# Estimates from a network trained on simulations for possibly hypothetical materials

crystal	space group	case	method	remark	ionization energy [eV]
cubic SrO	F-43m, #216	(1 1 0)-oriented surface	ML-r2SCAN	-	3.3
trigonal ordered Ge0.5Si0.5As0.5P0.5	P3m1, #156	(0001)-oriented surface	ML-r2SCAN	-	5.4
monoclinic Ca2Sn3O8	C2/m, #12	(1 0 0)-oriented surface	ML-r2SCAN+U	-	4.5
C6H7N5O4S	P-1	(301) surface	ML-r2SCAN+rVV10	-	6.3
orthorhombic RbBePO4	Pna21, #33	(1 0 0)-oriented surface	ML-r2SCAN	-	5.8
RbH	Pnnm	(010) surface	ML-r2SCAN	-	3.6
Ag3P11	Cm	(20-1) surface	ML-r2SCAN+rVV10	-	5.0
hexagonal RbNbO3	P63/mmc, #194	(10-10)-oriented surface	ML-r2SCAN	-	4.6
rhombohedral K4Zn7Sn6Sb10	R3c, #161	(01-15)-oriented surface	ML-r2SCAN	-	4.0
triclinic NiV2O6	P1, #1	(3 2 -3)-oriented surface	ML-r2SCAN	-	7.6
monoclinic Y4MgS7	C2/m, #12	(0 1 0)-oriented surface	ML-r2SCAN+rVV10	-	5.3
triclinic Rb2NaGdI6	P-1, #2	(0 1 0)-oriented surface	ML-r2SCAN	-	6.1
monoclinic LaGeAs2P	P21, #4	(1 0 1)-oriented surface	ML-r2SCAN	-	4.5
hexagonal RbTlO2	P63/mmc, #194	(11-21)-oriented surface	ML-r2SCAN	-	4.0
monoclinic Y2ZrGeTe6	C2/m, #12	(3 1 -1)-oriented surface	ML-r2SCAN+rVV10	-	5.2
SiB4O8	C2	(40-1) surface	ML-r2SCAN	-	8.3
orthorhombic ordered K0.5Li0.5AlTe2	Cmcm, #63	(1 3 0)-oriented surface	ML-r2SCAN+rVV10	-	5.1
triclinic Rb17AtPd2I12Cl4	P-1, #2	(-1 1 2)-oriented surface	ML-r2SCAN+rVV10	-	3.5
monoclinic Fe4PbO8	C2/m, #12	(2 0 -1)-oriented surface	ML-r2SCAN	-	6.8
Zn3Np4O13	P-1	(011) surface	ML-r2SCAN	-	5.8
orthorhombic NdBiB2O6	Imm2, #44	(1 3 0)-oriented surface	ML-r2SCAN+rVV10	4f levels left out	5.9
monoclinic Mn2Sc2S5	P2/c, #13	(0 1 0)-oriented surface	ML-r2SCAN	-	5.4
hexagonal Na2Se2	P63/mmc, #194	(10-12)-oriented surface	ML-r2SCAN	-	3.9
monoclinic FrKLiBiO3	P21/m, #11	(1 0 0)-oriented surface	ML-r2SCAN	-	3.7
triclinic Li4SiO4	P-1, #2	(1 0 1)-oriented surface	ML-r2SCAN	-	5.3
orthorhombic HgZn2Ge3Se6	Pmc21, #26	(0 1 0)-oriented surface	ML-r2SCAN	-	5.3
orthorhombic NaGeAsO5	Pnma, #62	(1 1 1)-oriented surface	ML-r2SCAN+rVV10	-	6.7
triclinic C14H17N3O4	P-1, #2	(1 0 1)-oriented surface	ML-r2SCAN+rVV10	-	5.5
Rb7Mn2I11	R3	(01-12) surface	ML-r2SCAN+U	-	5.5
monoclinic Ba3CdTa2O9	P21/c, #14	(1 0 0)-oriented surface	ML-r2SCAN	-	5.4
triclinic C10H9N3OS	P-1, #2	(1 2 2)-oriented surface	ML-r2SCAN	-	5.5
trigonal BiGeSbO6	P312, #149	(0001)-oriented surface	ML-r2SCAN	-	5.5